compound, space group, method, incompressibility [GPa]
C2GaHf4, "P6_3/mmc, no. 194", ML-r²SCAN, 155
CaMgSn2, P4/mmm, ML-r²SCAN, 45.3
AgGaSnTe4, "I-4, no. 82", ML-GGA-PBEsol, 29.9
Ge8Se7S, P213, ML-r2SCAN+rVV10, 27.0
IrRhTi2, "Cmmm, no. 65", ML-r²SCAN, 224
BaCr8S16Sr, "P-4, no. 81", ML-r²SCAN, 38.8
N5WY3, "P-43m, no. 215", ML-r²SCAN, 143
Cs4PbU3S12, Im-3m, ML-r2SCAN+rVV10, 52